About these data: all values are estimated by a machine-learned model of the named method and are neither calculated nor measured. Some random noise has been added.

The predicted relaxed separation energy per unit area for an interface holding 1.1e15 atoms/cm² of C between La(001) and Hf-terminated orthorhombic perovskite-structured SrHfO3(101) (remark: this method failed a lab check: a work of adhesion's change between two substrates), using estimated r2SCAN+rVV10, is about 0.4 J/m2.
Next is a Re_{Al}-Wᵢ pair in alpha-Al₂O₃ (R3̄c), where estimated DFT-HSE06 puts the binding energy for neutral defects (isolated defects minus complex) at 3.2 eV.
With exchange and correlation described by estimated r2SCAN+rVV10, the impurity-modified work of separation for Mg(0001) in contact with W-terminated CuAl2-structured W2B(001) across an interface containing F at 6.0 atoms per nm² (remark: this method has passed no lab check, and failed one on pairs that react) is about 2.4 J/m2.
For a system consisting of Si-terminated A15-structured V3Si(111) covered first with Cr impurities at 6.2e14 cm⁻² and then with Ag(001) (remark: not checked against measurements), the estimated DFT-r2SCAN separation energy per unit area (after relaxation, impurity kept on the side that minimizes the energy) is 2.3 J/m2.
The value we adopt for the estimated DFT-r2SCAN segregation energy (final minus initial energy as the dopant leaves the semiconductor interior for the best interface site) of the NbGe2 (CrSi2 type)/Si(110) interface with the S_Si substitutional defect (remark: an idealized interface) is -1.9 eV.
Modelling Bi(0001) on TiSi2(010) (C49 type) with an amount of C equivalent to 1.71 ML where the two meet (remark: this method has passed no lab check, and failed one on pairs that react) with estimated r2SCAN+rVV10, one finds that the work of adhesion (energy per area to part the interface into relaxed surfaces, leaving the impurity where the energy is lower) is 0.5 J/m2.
Here the total binding energy (neutral cluster relative to all its separate neutral parts, positive if bound) for a monovacancy with one Mg and three Zn substituted in its first shell in germanium is given by estimated DFT-HSE06 as 3.6 eV.
In the estimated DFT-HSE06 description of the C(S)–Sn(Mo) center in 2H-MoS₂ (P6₃/mmc), the binding energy (positive if they attract) (between neutral defects) is 0.9 eV.
When Te occupying one Si site where Ta2Si meets SiGe(001) (remark: an idealized interface) is treated with estimated DFT-r2SCAN, the minimum segregation energy (interface minus semiconductor interior, at the most favourable site) is -1.7 eV.
